{"formula": "AlGaCu2Te4", "sg": "I-4, tetragonal", "case": "substitutional Pt impurity at the Al site (Pt_Al)", "xc": "ML-DFT-HSE06", "remark": "further charges may be stable", "transition level above valence band (0/-1) [eV]": 0.5}
{"formula": "Cs2MgGe4", "sg": "Imm2", "case": "Al on Ge's site", "xc": "ML-r²SCAN with HSE06 band edges", "remark": "further charges may be stable", "transition level above valence band (0/-1) [eV]": 0.7}
{"formula": "MgGa6GeP8", "sg": "I-42m", "case": "Ga on P's site", "xc": "ML-r²SCAN with HSE06 band edges", "remark": "further charges may be stable", "transition level above valence band (0/-1) [eV]": 1.0}
{"formula": "FeSbS", "sg": "P21/c, monoclinic", "case": "substitutional N impurity at the S site (N_S)", "xc": "ML-r²SCAN with HSE06 band edges", "remark": "further charges may be stable", "transition level above valence band (0/-1) [eV]": 0.9}
{"formula": "CdGd2Se4", "sg": "Fd-3m, cubic", "case": "substitutional N impurity at the Se site (N_Se)", "xc": "ML-r²SCAN with HSE06 band edges", "remark": "further charges may be stable", "transition level above valence band (0/-1) [eV]": 0.3}
{"formula": "Cd2GeSe4", "sg": "I-42m, tetragonal", "case": "antisite Se on the Cd sublattice (Se_Cd)", "xc": "ML-r²SCAN with HSE06 band edges", "remark": "further charges may be stable", "transition level above valence band (0/-1) [eV]": 1.6}
{"formula": "Mg2ZnAs2", "sg": "P-3m1, trigonal", "case": "Zn-site vacancy (V_Zn)", "xc": "ML-DFT-HSE06", "remark": "further charges may be stable", "transition level above valence band (0/-1) [eV]": 0.0}
{"formula": "As2Se2O9", "sg": "P21/c", "case": "Se on As's site", "xc": "ML-DFT-HSE06", "remark": "further charges may be stable", "transition level above valence band (0/-1) [eV]": 2.8}